Surrogate-model predictions

Formula & Functional & Remark & Work of separation [J/m²] \\
\hline
trigonal Ta$_{2}$C(01-11)/orthorhombic BeSiN$_{2}$(100) junction & ML-r²SCAN+rVV10 & this method failed a lab check: work of separation & 2.65 \\
Fd-3m Y2Ti2O7(100) on Fm-3m Cs2SnCl6(100) & ML-r²SCAN+rVV10 & - & 0.58 \\
cubic Cr(110)/trigonal ThCu$_{2}$P$_{2}$(0001) junction & ML-r²SCAN+rVV10 & this method failed a lab check: work of separation & 2.79 \\
tetragonal Zr$_{2}$Ni(110)/hexagonal BaAgP(0001) junction & ML-r²SCAN+rVV10 & this method failed a lab check: work of separation & 1.4 \\
cubic Cu$_{3}$NbSe$_{4}$(100)/tetragonal AlGaAs$_{2}$(001) [zincblende (100)] junction & ML-r²SCAN+rVV10 & - & 0.95 \\
Pd(001) bonded to Sn-terminated Ti$_{2}$SnC(0001) & ML-r²SCAN+rVV10 & this method has passed no lab check, and failed one on pairs that react & 3.91 \\
tetragonal Ta$_{5}$Ge$_{3}$(110)/cubic C(100) junction & ML-r²SCAN+rVV10 & this method failed a lab check: work of separation & 6.13 \\
trigonal ZrS$_{2}$(0001)/orthorhombic DyCl$_{3}$(001) junction & ML-r²SCAN+rVV10 & - & 0.08 \\
tetragonal GdVO$_{4}$(110)/cubic ZrO$_{2}$(110) junction & ML-r²SCAN+rVV10 & - & 1.31 \\
cubic Cu(110)/hexagonal ThNi$_{2}$(10-11) junction & ML-r²SCAN+rVV10 & - & 3.04 \\
orthorhombic TiB(001)/cubic CoO(100) junction & ML-r²SCAN+rVV10 & this method failed a lab check: work of separation & 2.9 \\
cubic Co$_{2}$MnSn(100)/orthorhombic KNbO$_{3}$(010) junction & ML-r²SCAN+rVV10 & this method failed a lab check: work of separation & 1.7 \\